Estimates for ideal, clean interfaces

Nb<sub>5</sub>Si<sub>3</sub>(100) (I4/mcm) on LiTl(110) (Pm-3m) was studied in ML-predicted r²SCAN+rVV10, where its ideal work of separation (W<sub>sep</sub>) equals 2.2 J m-2.

Sr(0001) (P6<sub>3</sub>/mmc) on GaSb(110) (F-43m) was studied in ML-predicted r²SCAN+rVV10 (remark: this method failed a lab check: work of separation), where its ideal work of separation (W<sub>sep</sub>) equals 1.5 J m-2.

Within ML-predicted r²SCAN+rVV10, Pt<sub>2</sub>B(10-10) (P6<sub>3</sub>/mmc) on Ca(111) (Fm-3m) is found to have an ideal work of separation (W<sub>sep</sub>) of 3.2 J m-2.

Pm-3m TmTl(110) on Fm-3m Cu(110) was studied in ML-predicted r²SCAN+rVV10, where its ideal work of separation (W<sub>sep</sub>) equals 2.9 J m-2.

Within ML-predicted r²SCAN+rVV10, C(110) (diamond structure) covered by Fe(110) (remark: this method failed its lab check) is found to have a separation work of 5.1 J m-2.

Within ML-predicted r²SCAN+rVV10, BaAg<sub>5</sub>(0001) (P6/mmm) on Ti<sub>3</sub>InN(111) (Pm-3m) is found to have an ideal work of separation (W<sub>sep</sub>) of 2.5 J m-2.

Mo<sub>2</sub>N(100) (I4<sub>1</sub>/amd) on MgAl<sub>2</sub>C<sub>2</sub>(0001) (P-3m1) was studied in ML-predicted r²SCAN+rVV10 (remark: this method failed a lab check: work of separation), where its ideal work of separation (W<sub>sep</sub>) equals 2.4 J m-2.

Within ML-predicted r²SCAN+rVV10, I4/mcm CuAl2(110) on P63/mmc CuS(0001) is found to have an ideal work of separation (W<sub>sep</sub>) of 1.7 J m-2.

P6222 TaGe2(10-11) on P-31m Ta2N(10-10) was studied in ML-predicted r²SCAN+rVV10, where its ideal work of separation (W<sub>sep</sub>) equals 3.3 J m-2.

Within ML-predicted r²SCAN+rVV10, WSi<sub>2</sub>(110) (I4/mmm) on Li<sub>2</sub>S(111) (Fm-3m) (remark: this method failed a lab check: work of separation) is found to have an ideal work of separation (W<sub>sep</sub>) of 0.7 J m-2.

Within ML-predicted r²SCAN+rVV10, ScSe(100) (Fm-3m) on HfN(100) (Fm-3m) is found to have an ideal work of separation (W<sub>sep</sub>) of 0.9 J m-2.

Within ML-predicted r²SCAN+rVV10, NiGe(111) (MnP type) covered by Ti(0001) (remark: this method has passed no lab check, and failed one on pairs that react) is found to have a separation work of 4.2 J m-2.